Output of a DFT surrogate for materials that may not exist.

Calculations on the (11-23) surface of Ca2La2Ga12Pd9 in R3m with ML-r2SCAN yield a surface formation energy of 1.09 J/m^2. Calculations on WC in Fm-3m with ML-r2SCAN yield a mean linear CTE at room temperature of 7.2 10⁻⁶/K. Calculations on Cl on O's site in BaZn2(PO4)2 in P21/c with ML-r²SCAN with HSE06 band edges (remark: further charges may be stable) yield an E(+1/0) - E_VBM of 4.09 eV. With ML-r²SCAN+rVV10 with HSE06 band edges, we obtain for a Chevrel-phase Mo3Te4(01-12) contact to monoclinic Y2MoO6(110) (remark: this method failed a lab check) a Schottky barrier height for electrons of 0.66 eV. Calculations on the (01-12) surface of Cd2TaNbO6 in R3 with ML-r2SCAN yield a surface formation energy of 0.70 J/m^2. With ML-r2SCAN, we obtain for Tc on amorphous Al2O3 (remark: a learned potential made the glass) a work of separation W_sep without relaxation of 2.18 J/m^2. With an ML model of the study of adsorption in HSE06 (starting from r²SCAN+rVV10's structures), we obtain for the (0001) surface of Zr2PGe2 in R-3m a DFT-HSE06 adsorption energy of atomic oxygen of 0.59 eV. With ML-r²SCAN+rVV10, we obtain for Mg2Si2As3P in P21/c a G-modulus of 30.8 GPa. With ML-r²SCAN+rVV10 with HSE06 band edges, we obtain for the point defect Al_Te in Te2O3F2 in P-1 (remark: further charges may be stable) an acceptor ionization energy (0/-1) of 1.30 eV. With ML-r²SCAN+rVV10, we obtain for SrP2Se4 in P1 an average electron effective mass of 0.83 m_0. Calculations on Cmmm Nb5B6(010) on F-43m ZnS(110) with ML-r²SCAN+rVV10 (remark: this method failed a lab check) yield a work of separation per unit area of 2.47 J/m^2. With ML-HSE06, we obtain for Ti3GeO8 in Amm2 a predicted E_g of 3.23 eV. With ML-r²SCAN with HSE06 band edges, we obtain for LaGe on AlN(10-10) (remark: this method failed a lab check) a Schottky barrier height for electrons of 2.39 eV. Calculations on the neutral point defect V_O in SrRh2O4 in Cmcm (in the oxygen-rich limit) with ML-r2SCAN yield a defect formation energy of 3.21 eV. Calculations on Sc3RhB7 in Cmcm with ML-r2SCAN yield a bulk modulus of 205 GPa. Calculations on Ta3Ti10GaSb11 in P-42c with ML-r2SCAN yield a plasma frequency of 2.25 eV. With ML-r2SCAN, we obtain for the neutral point defect V_Y in Y3ZnPt4 in P4/mmm (in the yttrium-rich limit) a defect formation energy of 3.17 eV. Calculations on an isolated Te impurity in iridium in P63/mmc with ML-r2SCAN yield an enthalpy of solution from the pure element of 2.65 eV. With ML-HSE06, we obtain for BiScS2 in C2/c a predicted E_g of 0.00 eV. With ML-r²SCAN+U, we obtain for Sc(TeO3)F in P2221 a bulk modulus of 57 GPa. With ML-G0W0 with spin-orbit coupling, we obtain for Co2Al4O9 in P-3c1 a predicted E_g of 3.87 eV. Calculations on the interface of BaTiO3 with Sr0.5Ba0.5TiO3, coherently strained to (001)-oriented Sr0.5Pb0.5HfO3 with an ML model of a dielectric-dependent hybrid + SOC (remark: this method failed a lab check) yield a VBO (BaTiO3 relative to Ba0.5Sr0.5TiO3) of 0.01 eV. Calculations on BaOs2Zn2 in I4/mmm with ML-r2SCAN yield a predicted E_g of 0.00 eV. With ML-HSE06 + SOC, we obtain for the interface of MgTe0.375Se0.625 with Cd0.875Mg0.125S0.4375Se0.5625, coherently strained to (001)-oriented ZnTe (remark: this method failed a lab check) a VBO (MgSe0.625Te0.375 relative to Cd0.875Mg0.125S0.4375Se0.5625) of 0.20 eV. Calculations on the (011) surface of HfTi2C2 in C2/c with ML-r2SCAN yield an E_vac − E_F of 3.45 eV. With ML-r2SCAN, we obtain for CaAlZnSnPt2 in Pnma a room-temperature resistivity of 20.3 uOhm cm. With ML-r2SCAN, we obtain for Na4NpSe5 in I4/m an average lattice thermal conductivity κ_L at room temperature without isotope scattering (Boltzmann transport equation, r2SCAN) of 1.67 W m⁻¹ K⁻¹. With ML-HSE06, we obtain for Ca2ZrSnO6 in Fm-3m a predicted E_g of 5.53 eV. Calculations on ScOs2O6 in P42/mnm with ML-r2SCAN yield a G-modulus of 93 GPa. Calculations on a (110)-oriented barium magnesium tungstate surface in Fm-3m with ML-r2SCAN yield a valence band maximum below the vacuum level of 5.71 eV. With ML-r2SCAN, we obtain for lithium lanthanum tetraphosphate in C2/c a static ε_r of 6.39. Calculations on the (111) surface of NiIrO3 in Ibca with an ML model of the study of adsorption in HSE06+D4 (starting from r²SCAN's structures) yield an energy of adsorption of OH from the D4-corrected HSE06 hybrid functional of -0.27 eV.